Surrogate-model predictions

Formula	Symmetry	System	Functional	Remark	Result
Si	Fd-3m	+3 state of mobile interstitial Co, diamond-cubic	ML-estimated r2SCAN	-	activation energy for migration 0.96 eV
SiC	P63mc	vacancy-mediated Ta_C (V_C partner) carrying total charge -2, 4H	ML-predicted r2SCAN	-	energy barrier for diffusion (excluding formation) 4.05 eV
LiTaO3	R3c	0 state of diffusing Ar interstitials, rhombohedral	ML-estimated r2SCAN	-	migration barrier 1.13 eV
zinc-blende InP	F-43m	Ga on P's site next to a vacancy of P	estimated HSE06	shallow levels aren't counted	thermodynamic +1/0 level above the valence band 0.74 eV